Estimates, from a fitted model

For each compound: ML-estimated Debye temperature [K]; ML-estimated volume per atom [Å³]; ML-estimated elastic modulus E [GPa]
HoFe₇.₃₉Mo₄.₆₁, 410 13.72 232
Cd₀.₈Zn₀.₂, 210 20.5 61
La11Fe4Au9, 150 25.2 52
Ga₄Ti₂HfNi₂, 380 15.06 203
BaPd₂Sb₂, 220 24.1 74
Sr₂Ca₂In₂O, 250 27.3 67
Ir₀.₅₈Rh₀.₃₂₄Ti₀.₀₃₆Se₂, 240 19.09 109
HfCoC2, 550 10.50 343
Pb₁.₆₇Bi₀.₃₃Pd, 150 23.5 59
Nd₃Co₂C₆, 410 13.90 163
KCoF₄, 340 14.21 62
EuRhPb5, 130 27.2 48.0
SrSb12Pd4, 210 25.0 75
SrMgCu (#62), 230 26.6 38.1
PSI₃, 110 36.3 14.7
Sr0.97Ca0.03Ge3, 290 22.7 74
CdNi₃Ru₄S₁₂, 370 15.81 137
SrCu2P2, 340 17.07 117
CrTeBr, 190 26.4 39.7
LaNi₂P₁.₅₈Ge₀.₄₂, 400 15.84 175
RhC₆, 640 9.42 228
MgGe₃, 310 20.0 88
Ca2AlPd3, 270 19.00 96
Li₅Cd₈, 220 19.28 49.6